None of the values below was calculated or measured; each is a machine-learned estimate of what the named method would yield. Some random noise has been added.

Method: ML-estimated DFT-HSE06; property: association energy for neutral defects (positive if bound); structure: bromine on the oxygen site paired with germanium on the titanium site in tetragonal SrTiO₃ (#140); value: about 0.50 eV.
Estimated solute segregation energy (energy with the dopant at its preferred interface site less that with it in the semiconductor) for interstitial F at the plane of contact between Y₅Ge₃ (Mn5Si3 type) and Si(001) (remark: an idealized interface) (ML-estimated DFT-r2SCAN): -2.0 eV.
Based on ML-estimated r2SCAN+rVV10, the relaxed separation energy per unit area for W(110) deposited over 13.1 B atoms per square nanometre on Co-terminated CoSi(111) (remark: this method has passed no lab check, and failed one on pairs that react) is estimated at 3.6 J/m^2.
Going by ML-estimated r2SCAN+rVV10, the separation energy per unit area (after relaxation, impurity kept on the side that minimizes the energy) for an overlayer of Ru(0001) on Hf-terminated HfB₂(0001) with 11.8 atoms of N per square nanometre at the buried interface (remark: this method has passed no lab check, and failed one on pairs that react) should be about 2.0 J/m^2.
For Se substituting for Si at the plane of contact between TiNi₃ and Si(111) (remark: an idealized interface), the solute segregation energy (energy with the dopant at its preferred interface site less that with it in the semiconductor) expected from ML-estimated DFT-r2SCAN is about -2.2 eV.
